These calculated values have been blurred a little, so none is exact

monoclinic HfO2, vacant Hf site directly beside one Zr atom in place of a host Hf atom; approximate HSE06 (remark: the host may rearrange around Zr_Hf–v_Hf(0); the host may rearrange around v_Hf(0)); neutral complex dissociation energy: -0.44 eV
monoclinic ZrO2, La substituting for Zr adjacent to the Ti_Zr substitutional defect; approximate HSE06 (remark: the host may rearrange around La_Zr–Ti_Zr(+1); the host may rearrange around La_Zr–Ti_Zr(+2)); thermodynamic charge transition level (+2/+1) from the valence band: 0.24 eV
β-Ga2O3, S_O substitutional defect and the Al_Ga substitutional defect side by side; approximate HSE06 (remark: the host may rearrange around Al_Ga–S_O(+4); S_O(+4) may not be converged; the host may rearrange around S_O(+4)); binding energy associated with Al_Ga(0) + S_O(+4) → Al_Ga–S_O(+4): -0.46 eV
h-BN, B_N-Si_B pair; approximate HSE06; binding energy (positive if they attract) (B_N(0) + Si_B(+1) → B_N–Si_B(+1)): 0.64 eV
hexagonal La2O3 (P-3m1), complex of a N_O substitution and strontium at a lanthanum site; approximate HSE06; depth of the -1/-2 level below the CBM: 2.81 eV
alpha-Al2O3, Zn occupying one Al site directly beside La substituting for Al; approximate HSE06 (remark: La_Al–Zn_Al(+3) may not be converged; the host may rearrange around La_Al–Zn_Al(+3)); binding energy evaluated at the valence band's top: 0.02 eV
4H-SiC, nearest-neighbor pair of an O_i interstitial and an O interstitial; approximate HSE06; binding energy (positive if they attract) (O_i(0) + O_i(0) → O_i–O_i(0)): 1.2 eV
Si-I, complex of the Ga_Si substitutional defect and an interstitial Si atom at nearest-neighbour separation; approximate HSE06 (remark: Ga_Si–Si_i(+1) has rearranged away from the named sites); complex binding energy, Ga_Si(-1) + Si_i(+2) → Ga_Si–Si_i(+1): 2.1 eV